A fitted model's guesses for known or invented materials:

## Cu2 In2 S5 Zn1(1 1 0) surface [C222_1, No. 20]
ML-r²SCAN results
specific surface energy: 0.52 J m⁻²

## C8H5ClN2O6 [P-1, No. 2]
ML-r²SCAN+rVV10 results
formation energy: -0.25 eV per atom

## Mn4 Pt7 Si6(4 1 1) surface [Im-3m, No. 229]
ML-r²SCAN results
F adsorption energy (r2SCAN): -1.49 eV

## a-Te-Ge-P-O (cation ratio Te:Ge:P = 45:35:20)
ML-r²SCAN+rVV10 results
remark: a learned potential made the glass
formation energy per atom: -1.56 eV per atom

## B(10-11) deposited on Sc5Si3(10-10)
ML-r²SCAN+rVV10 results
remark: this method failed a lab check
work of separation W_sep: 3.90 J m⁻²

## Sb1 Sc1 Se3 [C2/c, No. 15]
ML-r²SCAN+rVV10 results
remark: without LO-TO splitting
highest optical phonon frequency at Γ: 265 cm^-1

## Co1 La2 O9 Pa2 Tl1 [Cmc2_1, No. 36]
ML-r²SCAN results
CBM effective mass: 14.0 mₑ

## Lu3In on amorphous Al2O3 with 4.5 O/nm² between them
ML-r²SCAN results
remark: a learned potential made the glass; this method failed a lab check
eWF: 3.33 eV

## Pa1 Se6 Tl3 W1 [I2_12_12_1, No. 24]
ML-r²SCAN+rVV10 results
predicted electronic band gap: 0.45 eV

## Hf3Ga on amorphous HfO2
ML-r²SCAN results
remark: a learned potential made the glass; this method failed a lab check
eWF: 3.51 eV

## TiAs6Pt2W3O27 [P21], at 300 K
ML-r²SCAN+U results
phonon thermal conductivity of the isotopically pure crystal: 1.57 W/m-K

## GaHSO [F222]
ML-r²SCAN+U+rVV10 results
hole effective mass: 1.64 mₑ